# Learned estimates of DFT results

compound, space group, case, theory, remark, result
KCuO₂ (1 -1 1), "P-1, triclinic", from the bulk band edges, ML-HSE06 hybrid DFT, -, VBM depth below vacuum 5.77 eV
La3Mg10Sc9Al2Ag3, C2/m, -, ML-r2SCAN meta-GGA, -, plasma frequency 1.88 eV
GaSb–InAlAs (In content 81.25%) heterointerface (substrate: In₀.₇₅Al₀.₂₅As(001)), -, -, ML-HSE06+SOC, this method failed a lab check, ΔE_c (In₀.₈₁₂₅Al₀.₁₈₇₅As relative to GaSb) -0.77 eV
Rh₂VSn, "P4/mmm, tetragonal", -, ML-r2SCAN meta-GGA, -, estimated bandgap 0.00 eV
"amorphous SiO₂/HfO₂ with a mixed-oxide dipole layer (50% Ag, 50% Tl)", -, -, ML-r2SCAN meta-GGA, a learned potential made the glass; this method failed a lab check; the HfO2 is largely crystalline, ΔV_th -1.009 V
InLiF₄, "Cmc2₁, orthorhombic", -, ML-HSE06 hybrid DFT, -, estimated bandgap 6.65 eV
TiY₂NiO₆, "R3, rhombohedral", V_Y defect, ML-HSE06 hybrid DFT, further charges may be stable, charge-state transition level (+/0) referenced to the VBM 0.97 eV
P-6m2 WC(11-20) on Ibam SiS2(010), -, -, ML-r2SCAN+rVV10 with HSE06 band edges, this method failed a lab check, n-type Schottky barrier height 1.71 eV
NiTe₂ contact to 1L-ZrSe₃, -, -, ML-r2SCAN+rVV10, -, unrelaxed separation energy per unit area 0.35 J/m2
NiSi₂ (111) [Fm-3m]/Bi₄Te₃ (10-11) [R-3m], -, -, ML-r2SCAN+rVV10 with HSE06 band edges, this method failed a lab check, n-type Schottky barrier height 0.04 eV
Ca₂Ir₃PdAs₄, "P-4m2, tetragonal", -, ML-HSE06 hybrid DFT, -, estimated bandgap 0.00 eV
PdSn on GaN (10-10), -, -, ML-r2SCAN meta-GGA, -, interface energy 1.73 J/m2